These calculated values have been blurred a little, so none is exact.

For substitutional B on the Ga or In site at the In0.25Ga0.75As/GaAs(001) heterointerface (impurity sheet density 1.56×10¹⁴ cm⁻²), the interface segregation energy with respect to a bulk-like site in In0.25Ga0.75As expected from approximate DFT (r2SCAN) is about 0.0 eV.
This section concerns vanadium migration by the interstitial mechanism in LaAlO3 (R-3c, rhombohedral, charge +2, unpaired electrons: 3), whose barrier to migration in the [1 2 -1] direction in approximate hybrid DFT (HSE06) is about 0.7 eV.
Entry for Zn in place of Ga or In at the interface of In0.25Ga0.75N on GaN(0001) (2.85×10¹⁴ per cm²): approximate DFT (r2SCAN) interface segregation energy with respect to a bulk-like site in In0.25Ga0.75N = about 0.01 eV.
In approximate DFT (r2SCAN), the vacancy formation energy E_f associated with vacancy-assisted diffusion of substitutional Pd on Ta sites in bcc Ta is 3.8 eV.
